Estimates for ideal, clean interfaces

Formula	Functional	Remark	Work of separation [J/m²]
Mg(0001)/α-cristobalite-type SiO2(101) interface	ML-estimated r2SCAN+rVV10	this method failed a lab check: a work of adhesion's change between two substrates	0.17
Ca(001) on ZnO(10−10) (wurtzite structure)	ML-estimated r2SCAN+rVV10	this method failed a lab check: a work of adhesion's change between two substrates	1.9
P63/mmc PtSb(10-10) on R-3m RbDyS2(0001)	ML-estimated r2SCAN+rVV10	this method failed a lab check: work of separation	0.29
Cmcm YGe3(010) on P63/mmc CaIn2P2(10-12)	ML-estimated r2SCAN+rVV10	this method failed a lab check: work of separation	1.87
Im-3m V(100) on Fm-3m LiH(100)	ML-estimated r2SCAN+rVV10	this method failed a lab check: work of separation	0.83
tetragonal TaMoN(001)/orthorhombic PdGe(111) stack	ML-estimated r2SCAN+rVV10	-	1.65
hexagonal BaAgSb(10-10)/HfO2(010) [Pbca] stack	ML-estimated r2SCAN+rVV10	-	0.91
cubic Fe(110)/tetragonal Mo2B(001) stack	ML-estimated r2SCAN+rVV10	-	5.16
P4/mmm Ba2Nb5O9(001) on P-6m2 MoP(0001)	ML-estimated r2SCAN+rVV10	-	2.36
V(110)/YF3(111) interface	ML-estimated r2SCAN+rVV10	this method failed a lab check: a work of adhesion's change between two substrates	1.14
cubic PtAl(111)/rhombohedral CrGeTe3(0001) stack	ML-estimated r2SCAN+rVV10	this method failed a lab check: work of separation	1.39
tetragonal WSi2(001)/orthorhombic CaSO4(001) stack	ML-estimated r2SCAN+rVV10	this method failed a lab check: work of separation	0.4
orthorhombic HfTe5(010)/orthorhombic NiGe(101) stack	ML-estimated r2SCAN+rVV10	-	0.98
cubic LaTe(100)/cubic PbS(100) stack	ML-estimated r2SCAN+rVV10	this method failed a lab check: work of separation	0.97
hexagonal GaN(10-10)/orthorhombic BiTaO4(110) stack	ML-estimated r2SCAN+rVV10	-	1.47
cubic CsAu(110)/HfO2(001) [Pbca] stack	ML-estimated r2SCAN+rVV10	-	0.67
Zr(0001)/baddeleyite-type HfO2(−111) interface	ML-estimated r2SCAN+rVV10	this method failed a lab check: a work of adhesion's change between two substrates	2.3
B1 ThSe(100)/InSe(0001) [P63/mmc] stack	ML-estimated r2SCAN+rVV10	this method failed a lab check: work of separation	0.46
R3m BaTiO3(11-20) on Pnma La2TiO5(001)	ML-estimated r2SCAN+rVV10	-	1.48
marcasite-type NiSb2(101)/cubic VN(100) stack	ML-estimated r2SCAN+rVV10	-	1.13
TaN(10-11) [P-62m]/tetragonal Ta2B(211) stack	ML-estimated r2SCAN+rVV10	-	4.24
tetragonal Pt2Si(101)/tetragonal MnPd(001) stack	ML-estimated r2SCAN+rVV10	-	3.49
A15 W(110)/hexagonal PdTe(10-10) stack	ML-estimated r2SCAN+rVV10	-	2.92
I-4 Zr3Te(110) on Fd-3m Fe3O4(110)	ML-estimated r2SCAN+rVV10	-	4.13
P6/mmm AlB2(10-11) on Fd-3m MgRh2O4(110)	ML-estimated r2SCAN+rVV10	this method failed a lab check: work of separation	4.1
hexagonal WN(10-10)/cubic ZnSe(110) stack	ML-estimated r2SCAN+rVV10	this method failed a lab check: work of separation	0.44
cubic Ir(111)/rhombohedral BaSiF6(11-20) stack	ML-estimated r2SCAN+rVV10	this method failed a lab check: work of separation	0.4
tetragonal Nb5Si3(100)/β-Co(100) stack	ML-estimated r2SCAN+rVV10	-	4.69
cubic antiperovskite Sr3BiN(100)/tetragonal Zr3GeO8(001) stack	ML-estimated r2SCAN+rVV10	-	1.92
L12 Ni3Si(111)/bct In(001) stack	ML-estimated r2SCAN+rVV10	-	2.2
Au(001)/C54-type TiSi2(001) interface	ML-estimated r2SCAN+rVV10	this method has passed no lab check, and failed one on pairs that react	2.72
Fm-3m TiN(100) on I4/mmm Mn2Au(001)	ML-estimated r2SCAN+rVV10	-	2.16